Machine-learning estimates, not calculations

At the ML-HSE level, Cu_i-B_Si in 4H-carborundum (P63mc) shows a binding energy (energy cost of separating the pair) for (B_Si–Cu_i)× formed from B_Si′ + Cu_i• of 1.47 eV.